Estimates, from a fitted model

# ML-estimated highest phonon frequency [cm^-1]; ML-estimated volume per atom [Å³]; ML-estimated melting point [K]
Cs2PdO2: 525, 22, 1106
Au1 Ce1 N1: 474, 18.2, 1732
Ca0.95Sr0.05P2F12 (P-1): 921, 13.8, 388
Ge1 Mg2 S4: 440, 20, 1392
Hf2 Li1 N3: 646, 11.5, 2456
KZnBr3: 241, 31, 618
Pt1 Sb1 Zr1: 218, 19.4, 1778
Cu1 Eu2 I1 Se3: 210, 27, 1286